# Properties predicted by machine learning for real and hypothetical materials (not first-principles results)

ML-r2SCAN run on Ga6Pt4Th (space group P-6m2) finished: E_form = -0.81 eV atom⁻¹
ML-r2SCAN run on Zr2NSi (space group Fmmm) finished: E_form = -1.26 eV atom⁻¹
ML-r2SCAN run on Mo2CaO5 (space group Immm) finished: E_form = -2.30 eV atom⁻¹
ML-r2SCAN+rVV10 run on ReMo2CsTe3 (space group P21/m) finished: E_form = -0.44 eV atom⁻¹
ML-r2SCAN+rVV10 run on WSnTiSe6 (space group P-1) finished: E_form = -0.71 eV atom⁻¹
ML-r2SCAN run on NiMoRu3 (space group Cmcm) finished: E_form = 0.04 eV atom⁻¹
ML-r2SCAN run on TaRbSeO6 (space group P42nm) finished: E_form = -1.84 eV atom⁻¹
ML-r2SCAN run on TiSc3Ag3Se8 (space group Immm) finished: E_form = -1.24 eV atom⁻¹
ML-r2SCAN run on RbPt2As3O12 (space group R-3c) finished: E_form = -1.13 eV atom⁻¹
ML-r2SCAN run on TcHfB4 (space group Fmm2) finished: E_form = -0.63 eV atom⁻¹
ML-vdW-DF3-opt2 run on Co2Ca2Br (space group P63/mmc) finished: E_form = -0.60 eV atom⁻¹
ML-r2SCAN+rVV10 run on Li2Ge2Te5 (space group C2/m) finished: E_form = -0.38 eV atom⁻¹